Rough figures, taken from calculations and perturbed at random

Q: What does approximate HSE06 give for S on O's site next to Ta on Hf's site in monoclinic HfO2 (remark: a level of S_O–Ta_Hf may be missing)?
A: The ε(+1/0) measured down from the conduction band edge is 1.51 eV.